Ba(110) bonded to α-silicon nitride-structured Si3N4(10−10); ML-r2SCAN+rVV10 (remark: this method failed a lab check); interfacial work of separation: 2.35 J m-2